# Output of a DFT surrogate for real and hypothetical materials

| Crystal | Symmetry | Functional | Predicted band-gap energy [eV] |
|---|---|---|---|
| NaIn2AsTe2 | Pmm2, no. 25 | ML-HSE06+D3 | 0.90 |